Estimates, from a fitted model

# ML-estimated formation enthalpy [eV/atom]; ML-estimated volume per atom [Å^3]; ML-estimated thermal conductivity [W/(m K)]; ML-estimated T_m [kelvins]; ML-estimated Vickers hardness [GPa]
Ru2Al3, -0.72 13.65 59 1940 6.7
TiAgO2, -2.2 12.54 3.89 1678 5.3
CuAsO, -0.64 15.50 2.76 945 3.81
NbAl1.45Cu0.55, -0.45 15.27 27.9 1785 8.5
Sc2Sb3, -0.8 24.1 12.9 1449 3.61
SiBMo, -0.45 11.29 30.0 2211 17.2
AlCrMo2, -0.19 14.35 32.5 2048 8.9
NbAl0.8Ni1.2, -0.42 14.08 11.6 1658 11.7
ZrTi2O6 (C2/m, No. 12), -3.4 11.77 3.59 2190 9.1
C2O, -0.15 13.21 12.3 552 4.63
GeTi, -0.68 16.14 7.8 1821 8.4
Cl1.2F4.8K2Ni, -2.2 16.81 1.27 751 1.35
Cu3Ge2O7, -1.4 10.77 6.6 1425 6.4
MnTi3F15, -3.4 13.59 1.86 717 2.74
GdGe8Os4, -0.28 16.54 4.25 1680 7.5
Ni13Si4, -0.44 10.74 7.4 1524 4.14